Estimated by a model fitted to DFT

{"formula": "δ-NbN(100) on NdPt2(110)", "xc": "ML-predicted r²SCAN+rVV10", "work of separation per unit area [J/m2]": 2.09}
{"formula": "yttrium pyrogermanate (001) on KLaTe2(10-14)", "xc": "ML-predicted r²SCAN+rVV10", "work of separation per unit area [J/m2]": 0.92}
{"formula": "niobium monoxide (100) on AgIn5Se8(001)", "xc": "ML-predicted r²SCAN+rVV10", "remark": "this method failed a lab check: work of separation", "work of separation per unit area [J/m2]": 2.33}
{"formula": "tetrairon nitride (110) on SrPd2(100)", "xc": "ML-predicted r²SCAN+rVV10", "work of separation per unit area [J/m2]": 2.59}